Learned estimates of DFT results for possibly hypothetical materials (not calculations).

Formula	Symmetry	Theory	Imaginary part of the interband dielectric function at 1 eV
GaCuNi2Ag8	Cmc21, no. 36	ML-r²SCAN	29.7
Ti6Zn23Ge	Fm-3m	ML-r²SCAN	39.8
Y4Ga8Ni2PdPt6Au3	Pm	ML-r²SCAN	37.4
SrYGe4	R32, no. 155	ML-r²SCAN	27.0